Surrogate-model predictions

crystal, method, remark, work of separation [J/m2]
HoMg (100)/TmAu (100) junction, ML-estimated r²SCAN+rVV10, -, 2.78
RuO2 (101)/cubic ZnS (100) junction, ML-estimated r²SCAN+rVV10, this method failed a lab check: work of separation, 0.74
RbDyO2 (10-14)/Si2N2O (110) junction, ML-estimated r²SCAN+rVV10, -, 1.59
NbRu (101)/CaCO3 (10-14) junction, ML-estimated r²SCAN+rVV10, this method failed a lab check: work of separation, 1.09
Na(110) on Al-ended Ti3AlC2(0001) (312 MAX structure), ML-estimated r²SCAN+rVV10, "this method has passed no lab check, and failed one on pairs that react", 1.04
P63/mmc Os(10-10) on P-6m2 NbN(10-10), ML-estimated r²SCAN+rVV10, -, 3.38
BAs (110)/ZnWO4 (111) junction, ML-estimated r²SCAN+rVV10, -, 0.58
CrO2 (110)/Ti3AlN (110) junction, ML-estimated r²SCAN+rVV10, -, 5.32
Li2ZrF6 (10-10)/AuI (001) junction, ML-estimated r²SCAN+rVV10, -, 0.17
Cu2CdSnTe4 (101)/K2SO4 (001) junction, ML-estimated r²SCAN+rVV10, -, 0.21
Al (111)/RbTmO2 (10-14) junction, ML-estimated r²SCAN+rVV10, this method failed a lab check: work of separation, 1
Ir (111)–W2C (101) (ζ-Fe2N structure) interface, ML-estimated r²SCAN+rVV10, "this method has passed no lab check, and failed one on pairs that react", 4.71
P63/mmc NiSb(0001) on Pm-3m ZrIr3(110), ML-estimated r²SCAN+rVV10, -, 4.04
KErTe2 (10-11)/AlInN2 (110) [wurtzite (10-10)] junction, ML-estimated r²SCAN+rVV10, -, 0.74
Pm-3m ScPd3(100) on Fm-3m Th(100), ML-estimated r²SCAN+rVV10, -, 3.62
Pnnm Pd2B(010) on P-3m1 Co2AlSi2(0001), ML-estimated r²SCAN+rVV10, -, 2.57
Ni3Si (110)/Sr3SnO (100) junction, ML-estimated r²SCAN+rVV10, -, 2.58
BeO (0001)A/InNbO4 (010) junction, ML-estimated r²SCAN+rVV10, -, 1.88
Ta2Ni (101)/CuGaS2 (101) junction, ML-estimated r²SCAN+rVV10, this method failed a lab check: work of separation, 2.88
AgMg(110) on CdF2(111) (fluorite structure), ML-estimated r²SCAN+rVV10, this method failed a lab check: a work of adhesion's change between two substrates, 1.51
P63/mmc Cd(0001) on Pnma PtSi(011), ML-estimated r²SCAN+rVV10, -, 1.5
Fe (110)–IrO2 (110) (rutile structure) interface, ML-estimated r²SCAN+rVV10, "this method has passed no lab check, and failed one on pairs that react", 3.66
Fdd2 Au2O3(110) on I4/mmm Bi2O2Se(103), ML-estimated r²SCAN+rVV10, -, 2.23
Pt3Sn (111)–MgF2 (100) (rutile structure) interface, ML-estimated r²SCAN+rVV10, this method failed a lab check: a work of adhesion's change between two substrates, 0.41